# Values estimated by a neural network for possibly hypothetical materials (not first-principles results)

We ran ML-r2SCAN+U and HSE06 on Sr31NiO32 (space group Pm-3m) and found that its static dielectric constant κ is 22.8. We ran ML-r2SCAN meta-GGA on perovskite GdRhO3 and found that its static dielectric constant κ is 19.1. We ran ML-r2SCAN+U and HSE06 on Y2CoMnO6 (space group P21/c) and found that its static dielectric constant κ is 17.5. When NaY(SeO4)2 (space group C2/m) is calculated with ML-r2SCAN+U and HSE06, the static dielectric constant κ is 7.8. We ran ML-r2SCAN and r2SCAN+rVV10 on Cs2ScBi3Cl14 (space group P21) and found that its static dielectric constant κ is 10.2. When CdGa2S4 (space group I-4) is calculated with ML-r2SCAN meta-GGA, the static dielectric constant κ is 8.6. When CsFeSe4O10 (space group Pnc2) is calculated with ML-r2SCAN+U and HSE06, the static dielectric constant κ is 9.7. When KRb2YbTlPdF10 (space group P1) is calculated with ML-r2SCAN+U and HSE06, the static dielectric constant κ is 8.5. When NiTa2O6 (space group P42/n) is calculated with ML-r2SCAN+U, with HSE06's ε∞, the static dielectric constant κ is 29.7. We ran ML-r2SCAN meta-GGA on NaF (space group Fm-3m) and found that its static dielectric constant κ is 5.10. When Li6CuGa4O10 (space group P-1) is calculated with ML-r2SCAN and HSE06, the static dielectric constant κ is 11.5. We ran ML-r2SCANh on YAg8Sc7S16 (space group P42mc) and found that its static dielectric constant κ is 21.6. We ran ML-r2SCAN meta-GGA on Cd2SnP2Se (space group I-4m2) and found that its static dielectric constant κ is 12.6. We ran ML-r2SCAN+U and HSE06 on Sr2MnGe2O7 (space group P-421m) and found that its static dielectric constant κ is 10.1. We ran ML-r2SCAN+U and HSE06 on orthorhombic NdGaO3 and found that its static dielectric constant κ is 19.9. When Th3O4Te2 (space group I4/mmm) is calculated with ML-r2SCAN meta-GGA, the static dielectric constant κ is 23.0. We ran ML-r2SCAN meta-GGA on Sr4Cd2I3BrO4 (space group C2) and found that its static dielectric constant κ is 10.7. When Cs3In2Bi3Se11 (space group P21) is calculated with ML-r2SCAN and r2SCAN+rVV10, the static dielectric constant κ is 17.2. We ran ML-GGA-PBEsol on AlBe2InS4 (space group Pnn2) and found that its static dielectric constant κ is 16.1. We ran ML-r2SCANh on K2SnSi3As6 (space group C2/c) and found that its static dielectric constant κ is 12.4. We ran ML-r2SCAN+D4 on BiSbO3 (space group P21) and found that its static dielectric constant κ is 17.5. We ran ML-r2SCAN and r2SCAN+rVV10 on AgCSO3F3 (space group R-3) and found that its static dielectric constant κ is 4.32. We ran ML-r2SCAN and r2SCAN+rVV10 on Cs3Bi2H9 (space group P-3m1) and found that its static dielectric constant κ is 8.0. When SrS2F10 (space group P-1) is calculated with ML-r2SCAN and r2SCAN+rVV10, the static dielectric constant κ is 5.68.